# Estimates from a network trained on simulations for materials that may not exist

* Sn$_{2}$Mg$_{3}$Os$_{2}$Al (space group Cm): ML-r2SCAN meta-GGA theoretical density 7.95 g cm⁻³